Machine-learning estimates, not calculations

| formula | symmetry | case | functional | remark | trap level Et − Ev (-/2-) [eV] |
|---|---|---|---|---|---|
| monoclinic hafnia | P2₁/c | (Nb_Hf + Ag_Hf) complex | ML-predicted HSE06 | shallow levels aren't counted | 1.78 |